{"compound": "Na5CoO2W", "space_group": "P4/mmm, #123", "method": "ML-r²SCAN", "remark": "without LO-TO splitting", "top zone-centre optical mode [1/cm]": 784}
{"compound": "Cs3FrRu2O8", "space_group": "C2/c", "method": "ML-r²SCAN", "remark": "without LO-TO splitting", "top zone-centre optical mode [1/cm]": 850}
{"compound": "Hf3SnS8", "space_group": "R-3m, #166", "method": "ML-r2SCAN+rVV10", "remark": "without LO-TO splitting", "top zone-centre optical mode [1/cm]": 334}
{"compound": "SrCuSbS3", "space_group": "Pmn21", "method": "ML-r2SCAN+rVV10", "remark": "without LO-TO splitting", "top zone-centre optical mode [1/cm]": 336}
{"compound": "Np(NbO4)F", "space_group": "P2_1/c, #14", "method": "ML-r²SCAN", "remark": "without LO-TO splitting", "top zone-centre optical mode [1/cm]": 842}
{"compound": "Ir2Si3Te3", "space_group": "R-3", "method": "ML-r²SCAN", "remark": "without LO-TO splitting", "top zone-centre optical mode [1/cm]": 419}
{"compound": "Cs2NbFe3Ge4O16", "space_group": "P3m1, #156", "method": "ML-r2SCAN+U", "remark": "without LO-TO splitting", "top zone-centre optical mode [1/cm]": 938}
{"compound": "MgAg3Pd4Pt4", "space_group": "P-3m1, #164", "method": "ML-r²SCAN", "remark": "without LO-TO splitting", "top zone-centre optical mode [1/cm]": 246}
{"compound": "ZnPdF4", "space_group": "I-4, #82", "method": "ML-r²SCAN", "remark": "without LO-TO splitting", "top zone-centre optical mode [1/cm]": 532}
{"compound": "Sr2TbMg17In2Au", "space_group": "P2_1/m, #11", "method": "ML-r²SCAN", "remark": "without LO-TO splitting", "top zone-centre optical mode [1/cm]": 293}
{"compound": "YCu2In", "space_group": "Fm-3m", "method": "ML-r²SCAN", "remark": "without LO-TO splitting", "top zone-centre optical mode [1/cm]": 172}
{"compound": "ScCo6Ge4", "space_group": "R-3m, #166", "method": "ML-r²SCAN", "remark": "without LO-TO splitting", "top zone-centre optical mode [1/cm]": 327}
{"compound": "ZrGeSe3S", "space_group": "P1", "method": "ML-r2SCAN+rVV10", "remark": "without LO-TO splitting", "top zone-centre optical mode [1/cm]": 381}
{"compound": "C14H10BrNO2", "space_group": "P-1, #2", "method": "ML-r2SCAN+rVV10", "remark": "without LO-TO splitting", "top zone-centre optical mode [1/cm]": 3105}
{"compound": "SrTiTeO6", "space_group": "P-31c, #163", "method": "ML-r²SCAN", "remark": "without LO-TO splitting", "top zone-centre optical mode [1/cm]": 715}
{"compound": "B2MoGeO8", "space_group": "P6_3mc, #186", "method": "ML-r²SCAN", "remark": "without LO-TO splitting", "top zone-centre optical mode [1/cm]": 1275}
{"compound": "LiZr3S6", "space_group": "P-31c, #163", "method": "ML-r²SCAN", "remark": "without LO-TO splitting", "top zone-centre optical mode [1/cm]": 360}
{"compound": "La2CrFeMo6O15", "space_group": "P-1, #2", "method": "ML-r2SCAN+U", "remark": "without LO-TO splitting", "top zone-centre optical mode [1/cm]": 691}
{"compound": "Ag5AlS4", "space_group": "P21", "method": "ML-r2SCAN+rVV10", "remark": "without LO-TO splitting", "top zone-centre optical mode [1/cm]": 446}
{"compound": "SrSc2Te4", "space_group": "Pnma, #62", "method": "ML-r2SCAN+rVV10", "remark": "without LO-TO splitting", "top zone-centre optical mode [1/cm]": 255}
{"compound": "Y3RuAl3Ge2", "space_group": "P-62m, #189", "method": "ML-r²SCAN", "remark": "without LO-TO splitting", "top zone-centre optical mode [1/cm]": 337}
{"compound": "Rb3NpO4(OLi)2·3H2O", "space_group": "C2/c, #15", "method": "ML-r²SCAN", "remark": "without LO-TO splitting", "top zone-centre optical mode [1/cm]": 3629}
{"compound": "Ni2GaO2(BO3) ludwigite", "method": "ML-r2SCAN+U", "remark": "without LO-TO splitting", "top zone-centre optical mode [1/cm]": 1372}
{"compound": "Sc2Ti4O11", "space_group": "Fmm2, #42", "method": "ML-r²SCAN", "remark": "without LO-TO splitting", "top zone-centre optical mode [1/cm]": 821}
{"compound": "barium metatantalate", "space_group": "P2_1/c, #14", "method": "ML-r²SCAN", "remark": "without LO-TO splitting", "top zone-centre optical mode [1/cm]": 899}
{"compound": "IrCuPtS3", "space_group": "P212121", "method": "ML-r²SCAN", "remark": "without LO-TO splitting", "top zone-centre optical mode [1/cm]": 438}
{"compound": "LiGeF5", "space_group": "C2/c", "method": "ML-r²SCAN", "remark": "without LO-TO splitting", "top zone-centre optical mode [1/cm]": 714}
{"compound": "Hg2LaNbO6", "space_group": "Pc, #7", "method": "ML-r²SCAN", "remark": "without LO-TO splitting", "top zone-centre optical mode [1/cm]": 767}
{"compound": "Ti4TlInO11", "space_group": "C2/c, #15", "method": "ML-r2SCANh", "remark": "without LO-TO splitting", "top zone-centre optical mode [1/cm]": 789}
{"compound": "Mg4V6Cu2SnO21", "space_group": "P-1, #2", "method": "ML-r2SCAN+U", "remark": "without LO-TO splitting", "top zone-centre optical mode [1/cm]": 898}
{"compound": "ZnNiGa2", "space_group": "Cmcm, #63", "method": "ML-r²SCAN", "remark": "without LO-TO splitting", "top zone-centre optical mode [1/cm]": 266}
{"compound": "PbPtO3", "space_group": "Pnma, #62", "method": "ML-PBEsol+U", "remark": "without LO-TO splitting", "top zone-centre optical mode [1/cm]": 630}